Rough figures, taken from calculations and perturbed at random

According to approximate r2SCAN, the -2 state of C interstitial in HfO2 (P21/c) (monoclinic) has a kinetic barrier to long-range diffusion (within the (1 0 0) plane) of 1.8 eV.
According to approximate HSE06, an extra, interstitial N atom paired with an extra, interstitial N atom in diamond cubic Si has a pair binding energy for a Fermi level at mid-gap of 4.5 eV.
According to approximate HSE06, the Ge_Al-Zn_Al complex in alpha-Al2O3 has a binding energy (positive if they attract) (Ge_Al(+1) + Zn_Al(+1) → Ge_Al–Zn_Al(+2)) of -0.28 eV.
According to approximate HSE06, the O monovacancy adjacent to one Nb atom in place of a host Zr atom in baddeleyite (ZrO2) has a transition level above valence band (-2/-3) of 5.55 eV.